Machine-learning estimates for possibly hypothetical materials (not first-principles results):

ML-r2SCAN+SOC run on C24Cl12B2Br4O4 [P-1] finished: valence-band spin-splitting constant = 0.0000 eV Å